Machine-learning estimates, not calculations

compound  symmetry  case  method  remark  result
hafnium oxide (HfO2)  #29  missing O atom complexed with a Lu substitutional on Hf  surrogate HSE06  -  pairing energy ((Lu_Hf–v_O)^3- formed from Lu_Hf^1- + v_O^2-, positive if bound) -0.13 eV
alpha-Al2O3  #167  Cu at an interstitial site complexed with a P substitutional on Al  ML-HSE06  -  pairing energy (neutral defects, positive if bound) 3.31 eV
SiC  F-43m  Sn migration by the vacancy mechanism, 3C, on C's site, paired with a vacancy of C, charge -2  ML-estimated r2SCAN  -  migration barrier 5.29 eV
diamond (C)  -  substitutional Zn dopant complexed with a substitutional Sn dopant  surrogate HSE06  shallow levels aren't counted  trap level E_t − E_v (1+/0) 0.54 eV
zinc-blende SeZn  -  S_i migration, charge state +2  ML-HSE06  -  migration barrier 0.89 eV
β-Ga2O3  #12  Li at an interstitial site complexed with H at an interstitial site  ML-estimated HSE06  shallow levels aren't counted  trap level E_t − E_v (2+/0) 4.06 eV
wurtzite GaN  -  F at an interstitial site complexed with an As substitutional on N  ML-HSE06  -  pairing energy ((As_N–F_i)^3+ formed from As_N^1+ + F_i^1+ + h⁺, positive if bound) 1.68 eV
ordered Hf0.5Zr0.5O2  #7  Sr substitutional on Zr complexed with a Se substitutional on O, an ordered alloy  estimated HSE06  shallow levels aren't counted  trap level E_t − E_v (4+/2+) 1.29 eV